Learned estimates of DFT results for real and hypothetical materials (not simulated directly):

Crystal, Symmetry, Method, Transverse sound speed [km/s]
Ca₂Pt₂Ga₃Sn, Cm, ML-r²SCAN, 2.2
ZrSb₁₄Rh₁₄O₅₀, Fd3̄m, ML-r²SCAN, 3.5
Sc₂Pd₉In, P4/mmm, ML-r²SCAN, 2.3
Ag₅(PO₄)Se, P4/nmm, ML-r²SCAN, 1.8
Y₂Te₃, Fddd, ML-r2SCAN+rVV10, 2.1
CuH20C26S2N8Cl5, Cc, ML-r2SCAN+rVV10, 1.8
Lu₃AsS₂, Immm, ML-r²SCAN, 2.6
IrAgP, P2₁/c, ML-r²SCAN, 2.1
Ba₃Ca₉Ge₄Ru₂, C2, ML-r²SCAN, 2.1
CsVAs₂O₇, P2₁/c, ML-r2SCAN+U, 2.7
ZrTa₂Zn₃Br₄O₂₀, C2, ML-r²SCAN, 2.4
Hf₂Ti₄Nb₄Ge₅, P4₂/n, ML-r²SCAN, 3.1